formula  theory  remark  ΦBn [eV]
Si(110) contacted by Mg5Ga2  ML-r2SCAN with HSE06 band edges  this method failed a lab check  0.52
F-terminated diamond(110) contacted by ScNi5  ML-r2SCAN with HSE06 band edges  this method failed a lab check  0.90
AlGaSb2(110) contacted by Rh3Te2  ML-r2SCAN with HSE06 band edges  this method failed a lab check  0.56
HfIr3 on 4H-SiC(0001)  ML-r2SCAN with HSE06 band edges  this method failed a lab check  1.42
CuSe2 on GaAs(110)  ML-r2SCAN with HSE06 band edges  this method failed a lab check  0.74
Si(110) contacted by NiAs2  ML-r2SCAN with HSE06 band edges  this method failed a lab check  0.56
ScNiGa2 on GaN(0001)  ML-r2SCAN with HSE06 band edges  this method failed a lab check  0.95
GaN(10-10) contacted by Ti2Ga  ML-r2SCAN with HSE06 band edges  this method failed a lab check  0.64